Values estimated by a neural network for real and hypothetical materials (not simulated directly).

Crystal  Theory  Remark  E_form [eV per atom]
amorphous zinc lanthanum oxide (Zn0.72La0.28O1.14)  ML-r2SCAN+rVV10  a learned potential made the glass  -2.21
amorphous Al-Zr-O (cation ratio Al:Zr = 90:10)  ML-r2SCAN+rVV10  a learned potential made the glass  -3.28